Learned estimates of DFT results for materials that may not exist.

Within ML-r²SCAN, triclinic Ba₄FeSnGe [#2] is found to have an energy of formation of -0.41 eV per atom.